Surrogate-model predictions

Within surrogate DFT-r2SCAN, Zn migration by the interstitial mechanism in ZrO2 (P42/nmc) (tetragonal, charge +2) is found to have a migration barrier of 1.67 eV.
Migration of the Be_Hf–V_Hf pair in monoclinic hafnia (-6 charge state) was studied in ML-estimated DFT-r2SCAN, where its migration barrier equals 1.67 eV.
Within ML-estimated DFT-r2SCAN, Pd migration by the interstitial mechanism in GaSb (F-43m) (zinc-blende, charge +1) is found to have a migration barrier of 0.22 eV.
Within surrogate DFT-r2SCAN, migration of the Sb_Mo–V_Mo pair in bcc molybdenum is found to have a migration barrier of 1.74 eV.
Within estimated DFT-r2SCAN, migration of the H_Si–V_Si pair in 4H-silicon carbide (+1 charge state) is found to have a migration barrier of 3.57 eV.
Migration of the tungsten interstitial in zinc-blende indium(III) phosphide (+2 charge state) was studied in surrogate DFT-r2SCAN, where its migration barrier equals 1.17 eV.
Migration of the C_As–V_As pair in zinc-blende aluminum arsenide (-2 charge state) was studied in ML-predicted DFT-HSE06, where its migration barrier equals 2.62 eV.
Within ML-predicted DFT-r2SCAN, migration of the sulfur interstitial in zinc-blende cadmium telluride (-2 charge state) is found to have a migration barrier of 1.07 eV.
Migration of the carbon interstitial in zinc-blende gallium(III) arsenide (+2 charge state) was studied in ML-DFT-r2SCAN, where its migration barrier equals 1.03 eV.
Migration of the lanthanum interstitial in zinc-blende ZnSe (+3 charge state) was studied in ML-DFT-r2SCAN, where its migration barrier equals 1.25 eV.
Migration of the yttrium interstitial in diamond-cubic carbon (+3 charge state) was studied in ML-estimated DFT-r2SCAN, where its migration barrier equals 2.78 eV.
Within surrogate DFT-r2SCAN, migration of the platinum interstitial in zinc-blende gallium(III) phosphide (+2 charge state) is found to have a migration barrier of 1.04 eV.